1. ScNi$_{3}$Ir$_{4}$Rh$_{7}$ in #44: ML-r²SCAN Fermi-surface rms average of v$_{F}$ 2.71 ×10⁵ m/s
2. IrPtGa$_{3}$ in #116: ML-r²SCAN Fermi-surface rms average of v$_{F}$ 6.03 ×10⁵ m/s
3. NbRuNi6 in P4/mmm: ML-r²SCAN Fermi-surface rms average of v$_{F}$ 2.48 ×10⁵ m/s
4. Bi$_{2}$HfAg in #225: ML-r²SCAN Fermi-surface rms average of v$_{F}$ 7.15 ×10⁵ m/s
5. Sr$_{8}$BiSb$_{5}$ in #82: ML-r²SCAN Fermi-surface rms average of v$_{F}$ 2.09 ×10⁵ m/s
6. Sr6In7Sn7Au8 in C2/m: ML-r²SCAN Fermi-surface rms average of v$_{F}$ 6.04 ×10⁵ m/s
7. Ca$_{5}$AuV$_{4}$ in #123: ML-r²SCAN Fermi-surface rms average of v$_{F}$ 2.51 ×10⁵ m/s
8. Gd$_{3}$Y$_{9}$Mg$_{9}$Al$_{6}$ZnAu$_{3}$ in #99: ML-r²SCAN Fermi-surface rms average of v$_{F}$ 3.11 ×10⁵ m/s
9. ScRhMg$_{2}$ in #139: ML-r²SCAN Fermi-surface rms average of v$_{F}$ 5.98 ×10⁵ m/s
10. Pr2Fe5Co5Au in P4mm: ML-r²SCAN Fermi-surface rms average of v$_{F}$ 3.37 ×10⁵ m/s
11. Nb$_{2}$CoAl$_{3}$ in #194: ML-r²SCAN Fermi-surface rms average of v$_{F}$ 2.68 ×10⁵ m/s
12. Sc$_{7}$Al$_{2}$Sn$_{2}$ in #44: ML-r²SCAN Fermi-surface rms average of v$_{F}$ 1.93 ×10⁵ m/s